# Properties predicted by machine learning for real and hypothetical materials (not calculations)

amorphous SiO₂–HfO₂ dielectric stack incorporating a layer of Ce–Rb–O with cation fractions of 75% Ce and 25% Rb by ML-r²SCAN (remark: a learned potential made the glass; this method failed a lab check; the HfO2 is largely crystalline) → threshold voltage shift ΔV_th -0.738 V
amorphous SiO2/HfO2 with an oxide layer of 50% Ho and 50% Rb by ML-r²SCAN (remark: a learned potential made the glass; this method failed a lab check; the HfO2 is largely crystalline) → threshold voltage shift ΔV_th -1.174 V
amorphous SiO₂–HfO₂ dielectric stack incorporating a layer of Mo–Mg–O with cation fractions of 75% Mo and 25% Mg by ML-r²SCAN (remark: a learned potential made the glass; this method failed a lab check; the HfO2 is largely crystalline) → threshold voltage shift ΔV_th -0.246 V
amorphous SiO₂–HfO₂ dielectric stack incorporating a layer of Sr–Bi–O with cation fractions of 50% Sr and 50% Bi by ML-r²SCAN (remark: a learned potential made the glass; this method failed a lab check; the HfO2 is largely crystalline) → threshold voltage shift ΔV_th -1.033 V
amorphous SiO2/HfO2 with an oxide layer of 75% W and 25% Mg by ML-r²SCAN (remark: a learned potential made the glass; this method failed a lab check; the HfO2 is largely crystalline) → threshold voltage shift ΔV_th -0.194 V
amorphous SiO2/HfO2 with an oxide layer of 75% Mo and 25% Nd by ML-r²SCAN (remark: a learned potential made the glass; this method failed a lab check; the HfO2 is largely crystalline) → threshold voltage shift ΔV_th -0.337 V
amorphous SiO₂–HfO₂ dielectric stack incorporating a layer of Zr–Ac–O with cation fractions of 75% Zr and 25% Ac by ML-r²SCAN (remark: a learned potential made the glass; this method failed a lab check; the HfO2 is largely crystalline) → threshold voltage shift ΔV_th -0.268 V
amorphous SiO₂–HfO₂ dielectric stack incorporating a layer of V–B–O with cation fractions of 75% V and 25% B by ML-r²SCAN (remark: a learned potential made the glass; this method failed a lab check; the HfO2 is largely crystalline) → threshold voltage shift ΔV_th -0.206 V
amorphous SiO2/HfO2 with an oxide layer of 75% P and 25% Lu by ML-r²SCAN (remark: a learned potential made the glass; this method failed a lab check; the HfO2 is largely crystalline) → threshold voltage shift ΔV_th -0.378 V
amorphous SiO₂–HfO₂ dielectric stack incorporating a layer of Mo–Zr–O with cation fractions of 50% Mo and 50% Zr by ML-r²SCAN (remark: a learned potential made the glass; this method failed a lab check; the HfO2 is largely crystalline) → threshold voltage shift ΔV_th -0.177 V
amorphous SiO₂–HfO₂ dielectric stack incorporating a layer of Nb–In–O with cation fractions of 75% Nb and 25% In by ML-r²SCAN (remark: a learned potential made the glass; this method failed a lab check; the HfO2 is largely crystalline) → threshold voltage shift ΔV_th -0.177 V
amorphous SiO₂–HfO₂ dielectric stack incorporating a layer of Eu–Sc–O with cation fractions of 50% Eu and 50% Sc by ML-r²SCAN (remark: a learned potential made the glass; this method failed a lab check; the HfO2 is largely crystalline) → threshold voltage shift ΔV_th -0.275 V
amorphous SiO₂–HfO₂ dielectric stack incorporating a layer of Na–Tb–O with cation fractions of 75% Na and 25% Tb by ML-r²SCAN (remark: a learned potential made the glass; this method failed a lab check; the HfO2 is largely crystalline) → threshold voltage shift ΔV_th -1.353 V
amorphous SiO2/HfO2 with an oxide layer of 75% Sm and 25% Ti by ML-r²SCAN (remark: a learned potential made the glass; this method failed a lab check; the HfO2 is largely crystalline) → threshold voltage shift ΔV_th -0.363 V
amorphous SiO₂–HfO₂ dielectric stack incorporating a layer of Nb–Tb–O with cation fractions of 50% Nb and 50% Tb by ML-r²SCAN (remark: a learned potential made the glass; this method failed a lab check; the HfO2 is largely crystalline) → threshold voltage shift ΔV_th -0.189 V
amorphous SiO₂–HfO₂ dielectric stack incorporating a layer of Lu–Sm–O with cation fractions of 75% Lu and 25% Sm by ML-r²SCAN (remark: a learned potential made the glass; this method failed a lab check; the HfO2 is largely crystalline) → threshold voltage shift ΔV_th -0.300 V
amorphous SiO₂–HfO₂ dielectric stack incorporating a layer of Ta–In–O with cation fractions of 75% Ta and 25% In by ML-r²SCAN (remark: a learned potential made the glass; this method failed a lab check; the HfO2 is largely crystalline) → threshold voltage shift ΔV_th -0.159 V
amorphous SiO₂–HfO₂ dielectric stack incorporating a layer of Ho–U–O with cation fractions of 50% Ho and 50% U by ML-r²SCAN (remark: a learned potential made the glass; this method failed a lab check; the HfO2 is largely crystalline) → threshold voltage shift ΔV_th -0.165 V
amorphous SiO₂–HfO₂ dielectric stack incorporating a layer of Tm–W–O with cation fractions of 50% Tm and 50% W by ML-r²SCAN (remark: a learned potential made the glass; this method failed a lab check; the HfO2 is largely crystalline) → threshold voltage shift ΔV_th -0.120 V
amorphous SiO2/HfO2 with an oxide layer of 50% La and 50% Sc, at 3.6×10¹⁴ cations/cm² by ML-r²SCAN (remark: a learned potential made the glass; this method failed a lab check; the HfO2 is largely crystalline) → threshold voltage shift ΔV_th -0.418 V
amorphous SiO₂–HfO₂ dielectric stack incorporating a layer of Li–La–O with cation fractions of 75% Li and 25% La by ML-r²SCAN (remark: a learned potential made the glass; this method failed a lab check; the HfO2 is largely crystalline) → threshold voltage shift ΔV_th -0.836 V
amorphous SiO2/HfO2 with an oxide layer of 50% Sn and 50% Ca by ML-r²SCAN (remark: a learned potential made the glass; this method failed a lab check; the HfO2 is largely crystalline) → threshold voltage shift ΔV_th -0.465 V
amorphous SiO₂–HfO₂ dielectric stack incorporating a layer of Al–Ag–O with cation fractions of 75% Al and 25% Ag by ML-r²SCAN (remark: a learned potential made the glass; this method failed a lab check; the HfO2 is largely crystalline) → threshold voltage shift ΔV_th -0.351 V
stack with Gd oxide between amorphous SiO₂ and amorphous HfO₂ at a coverage of 3.6×10¹⁴ cations/cm² by ML-r²SCAN (remark: a learned potential made the glass; this method failed a lab check; the HfO2 is largely crystalline) → threshold voltage shift ΔV_th -0.446 V
amorphous SiO2/HfO2 with an oxide layer of Ag by ML-r²SCAN (remark: a learned potential made the glass; this method failed a lab check; the HfO2 is largely crystalline) → threshold voltage shift ΔV_th -0.945 V
amorphous SiO2/HfO2 with an oxide layer of 50% Mg and 50% W by ML-r²SCAN (remark: a learned potential made the glass; this method failed a lab check; the HfO2 is largely crystalline) → threshold voltage shift ΔV_th -0.200 V
amorphous SiO2/HfO2 with an oxide layer of 50% Al and 50% Ba by ML-r²SCAN (remark: a learned potential made the glass; this method failed a lab check; the HfO2 is largely crystalline) → threshold voltage shift ΔV_th -0.737 V
a-SiO₂/beryllium oxide/a-HfO₂ heterostructure by ML-r²SCAN (remark: a learned potential made the glass; this method failed a lab check; the HfO2 is largely crystalline) → threshold voltage shift ΔV_th 0.054 V
amorphous SiO2/HfO2 with an oxide layer of 50% Ce and 50% Y by ML-r²SCAN (remark: a learned potential made the glass; this method failed a lab check; the HfO2 is largely crystalline) → threshold voltage shift ΔV_th -0.450 V
amorphous SiO₂–HfO₂ dielectric stack incorporating a layer of Ag–B–O with cation fractions of 75% Ag and 25% B by ML-r²SCAN (remark: a learned potential made the glass; this method failed a lab check; the HfO2 is largely crystalline) → threshold voltage shift ΔV_th -0.871 V
amorphous SiO₂–HfO₂ dielectric stack incorporating a layer of Nd–Sc–O with cation fractions of 50% Nd and 50% Sc by ML-r²SCAN (remark: a learned potential made the glass; this method failed a lab check; the HfO2 is largely crystalline) → threshold voltage shift ΔV_th -0.381 V
amorphous SiO2/HfO2 with an oxide layer of 75% Gd and 25% Ag by ML-r²SCAN (remark: a learned potential made the glass; this method failed a lab check; the HfO2 is largely crystalline) → threshold voltage shift ΔV_th -0.717 V